# Machine-learning estimates for real and hypothetical materials

According to ML-r2SCAN+rVV10, BeIn4Ge2P2O10 (C2/m) has a K_0 of 38.8 GPa. According to ML-r²SCAN, V2Ta7N10 (P-4m2) has a K_0 of 329 GPa. At the ML-GGA-PBEsol level, PuTe (Fm-3m) shows a K_0 of 62 GPa. At the ML-r2SCAN+U level, tetragonal Sc₂AlCo₃Cu₆O₁₅ (I-42d, No. 122) shows a K_0 of 180 GPa. According to ML-r²SCAN, rhombohedral Fe₄Ni₅Ge₁₀ (R-3m, No. 166) has a K_0 of 127 GPa. At the ML-r²SCAN level, NaCl-type cerium monocarbide shows a K_0 of 120 GPa. At the ML-r2SCAN+rVV10 level, orthorhombic Cu₃TaTe₂Se₂ (Cmm2, No. 35) shows a K_0 of 40.6 GPa. At the ML-r²SCAN level, orthorhombic CaHf₇S₁₂ (Cmcm, No. 63) shows a K_0 of 68 GPa. At the ML-r²SCAN level, tetragonal Cu₄Ag₃Hg₆Ir₈Pd₃ (P-4, No. 81) shows a K_0 of 157 GPa. According to ML-r2SCAN+rVV10, monoclinic CoSn₃S₈F₄₈ (C2/m, No. 12) has a K_0 of 16.3 GPa. At the ML-r²SCAN level, triclinic LaSc₁₂Al₁₀ZnIn₂Co₃ (P-1, No. 2) shows a K_0 of 83 GPa. According to ML-r²SCAN, monoclinic Y₃Sr₂As₄ (C2/m, No. 12) has a K_0 of 54 GPa.